Surrogate-model predictions for known or invented materials.

With ML-r²SCAN+rVV10, we obtain for cubic BP(110) with a tetragonal TaO2(100) overlayer (remark: this method failed a lab check) a separation work of 1.8 J m-2. Calculations on pyroxene-type BiGaO3(100) with a rhombohedral Ba2NF(01-12) overlayer with ML-r²SCAN+rVV10 (remark: this method failed a lab check) yield a separation work of 1.1 J m-2. With ML-r²SCAN+rVV10, we obtain for cubic Si(111) with a rhombohedral Y2C(0001) overlayer (remark: this method failed a lab check) a separation work of 2.9 J m-2. Calculations on hexagonal Al5C3N(0001) with a monoclinic Bi2O3(010) overlayer with ML-r²SCAN+rVV10 (remark: this method failed a lab check) yield a separation work of 0.7 J m-2. Calculations on P63/mmc AgCoO2(10-10) on I-42d CuGaSe2(110) with ML-r²SCAN+rVV10 (remark: this method failed a lab check) yield a separation work of 0.7 J m-2. With ML-r²SCAN+rVV10, we obtain for cubic BaZrO3(100) with a tetragonal Ba4As2O(001) overlayer (remark: this method failed a lab check) a separation work of 1.5 J m-2. Calculations on tetragonal CuGaS2(101) with a cubic SiC2N4(100) overlayer with ML-r²SCAN+rVV10 (remark: this method failed a lab check) yield a separation work of 0.9 J m-2. With ML-r²SCAN+rVV10, we obtain for body-centered cubic Nb(100) with an orthorhombic GdAlO3(100) overlayer (remark: this method failed a lab check) a separation work of 2.2 J m-2. With ML-r²SCAN+rVV10, we obtain for P6/mmm NbAu2(10-11) on Fd-3m Si(110), fit 3 (remark: this method failed a lab check) a separation work of 2.8 J m-2. With ML-r²SCAN+rVV10, we obtain for face-centered cubic Au(100) with a fcc Cu(111) overlayer (remark: this method failed a lab check) a separation work of 3.0 J m-2. Calculations on monoclinic Ta2O5(100) with a monoclinic NbSb2(20-1) overlayer with ML-r²SCAN+rVV10 (remark: this method failed a lab check) yield a separation work of 0.5 J m-2. Calculations on cubic ScPt3(111) with an α-Co2Si(101) overlayer with ML-r²SCAN+rVV10 (remark: this method failed a lab check) yield a separation work of 4.3 J m-2. With ML-r²SCAN+rVV10, we obtain for CsCl-type HoMg(110) with a cubic ZrN(100) overlayer (remark: this method failed a lab check) a separation work of 2.0 J m-2. Calculations on cubic NaCl(110) with a TaN(11-20) [P-62m] overlayer with ML-r²SCAN+rVV10 (remark: this method failed a lab check) yield a separation work of 0.3 J m-2. Calculations on cubic Li2Te(111) with a tetragonal V3B2(201) overlayer with ML-r²SCAN+rVV10 (remark: this method failed a lab check) yield a separation work of 1.0 J m-2. Calculations on hexagonal Nb4AlC3(0001) with a TiSi2(111) [Fddd] overlayer with ML-r²SCAN+rVV10 (remark: this method failed a lab check) yield a separation work of 3.8 J m-2.